Machine-learning estimates for real and hypothetical materials (not simulated directly).

formula & space group & functional & result \\
\hline
film of Ni (111) on BP (110) & - & ML-r2SCAN+rVV10 with HSE06 band edges & electron Schottky barrier 1.37 eV \\
(131) Ag2S3 surface & Fdd2 & ML-r2SCAN+rVV10 & surface energy per unit area 0.36 J/m^2 \\
Ni4Ti2ZrSb4 & Pm & ML-DFT (r2SCAN) & elastic shear modulus 58 GPa \\
(201) Ni4La3 surface & C2/m & ML-r2SCAN+rVV10 & surface energy per unit area 1.03 J/m^2 \\